These calculated values have been blurred a little, so none is exact

* cubic AsB, Si–vacancy complex (Si_As–Va_As): approximate HSE06 (remark: Si_As–v_As(+1) can rearrange into a lower defect; Si_As–v_As(0) can rearrange into a lower defect; at or just beyond a band edge in HSE06) (0/+) charge transition level above the VBM 0.19 eV
* quartz (O2Si) in No. 154, C–vacancy complex (C_Si–Va_O): approximate HSE06 (remark: some electrons of C_Si–v_O(-3) may be the host's own; C_Si–v_O(-3) may not be converged) (3-/2-) charge transition level above the VBM 7.3 eV
* 4H-CSi, B–Be complex (B_C–Be_Si): approximate HSE06 (remark: B_C–Be_Si can rearrange into a lower defect) (3-/2-) charge transition level above the VBM 2.75 eV
* 2H-AlN, Ga–N complex (Ga_Al–N_i): approximate HSE06 (+/2+) charge transition level above the VBM 1.01 eV
* β-Ga2O3, Be–vacancy complex (Be_Ga–Va_Ga): approximate HSE06 (remark: Be_Ga–v_Ga(0) can rearrange into a lower defect; Be_Ga–v_Ga can rearrange into a lower defect) (2-/0) charge transition level above the VBM 1.62 eV
* beta-N4Si3 in No. 176, C–Ge complex (C_Si–Ge_Si): approximate HSE06 (0/+) charge transition level above the VBM 0.24 eV
* 2H-S2W in No. 194, vacant W site: approximate HSE06 (remark: v_W(-3) may not be converged) (3-/2-) charge transition level above the VBM 1.8 eV
* argutite (GeO2), vacant Ge site: approximate HSE06 (remark: v_Ge can rearrange into a lower defect) (3-/2-) charge transition level above the VBM 1.51 eV
* monoclinic ordered Hf0.5Zr0.5O2 in No. 7, Al–Ti complex (Al_Zr–Ti_Hf), an ordered alloy: approximate HSE06 (3-/2-) charge transition level above the VBM 5.24 eV
* monoclinic HfO2, Y–Li complex (Y_Hf–Li_i): approximate HSE06 (0/+) charge transition level above the VBM 0.26 eV
* hexagonal La2O3, vacancy–H complex (Va_O–H_i): approximate HSE06 (remark: the atom fills the vacancy) (2-/+) charge transition level above the VBM 4.84 eV
* monoclinic GaInO4Zn in No. 10, Li–vacancy complex (Li_Zn–Va_In), an ordered alloy: approximate HSE06 (remark: the host may rearrange around Li_Zn–v_In(-1); Li_Zn–v_In can rearrange into a lower defect) (3-/-) charge transition level above the VBM 1.44 eV
* diamond (C), Ge–O complex (Ge_C–O_C): approximate HSE06 (-/0) charge transition level above the VBM 3.88 eV
* zinc-blende AsGa in No. 216, Si–Si complex (Si_As–Si_As): approximate HSE06 (2-/-) charge transition level above the VBM 0.06 eV
* zinc-blende GaP in No. 216, vacancy–H complex (Va_Ga–H_i): approximate HSE06 (2-/-) charge transition level above the VBM 0.74 eV
* cubic O3Sc2, Al–vacancy complex (Al_Sc–Va_Sc): approximate HSE06 (remark: the host may rearrange around Al_Sc–v_Sc(+1)) (0/+) charge transition level above the VBM 1.16 eV
* wurtzite OZn in No. 186, In–Sn complex (In_Zn–Sn_Zn): approximate HSE06 (+/2+) charge transition level above the VBM 1.66 eV
* α-GaN, F–F complex (F_N–F_N): approximate HSE06 (2+/4+) charge transition level above the VBM 1.49 eV
* diamond-cubic Ge in Fd-3m, Si on Ge's site next to interstitial F: approximate HSE06 (-/+) charge transition level above the VBM 0.1 eV
* corundum (Al2O3), C–Y complex (C_Al–Y_Al): approximate HSE06 (remark: C_Al–Y_Al(-3) can rearrange into a lower defect; C_Al–Y_Al(-3) is lower with its parts further apart; C_Al–Y_Al(-3) has rearranged away from the named sites; C_Al–Y_Al(-4) has rearranged away from the named sites; the host may rearrange around C_Al–Y_Al(-4)) (4-/3-) charge transition level above the VBM 6.07 eV
* zinc-blende InP in F-43m, P on In's site next to P on In's site: approximate HSE06 (remark: at or just beyond a band edge in HSE06) (2+/3+) charge transition level above the VBM 0.3 eV
* tetragonal rutile O2Sn, F–N complex (F_O–N_O): approximate HSE06 (remark: F_O–N_O(+5) may not be converged; the host may rearrange around F_O–N_O(+5)) (+/5+) charge transition level above the VBM 0.61 eV
* monoclinic ZrO2 in P21/c, O vacancy: approximate HSE06 (0/+) charge transition level above the VBM 3.9 eV
* tetragonal HfO4Si in No. 141, P–Si complex (P_Si–Si_Hf): approximate HSE06 (remark: P_Si–Si_Hf(-4) may not be converged; P_Si–Si_Hf(-5) can rearrange into a lower defect; P_Si–Si_Hf(-5) may not be converged; the host may rearrange around P_Si–Si_Hf(-4)) (5-/4-) charge transition level above the VBM 6.57 eV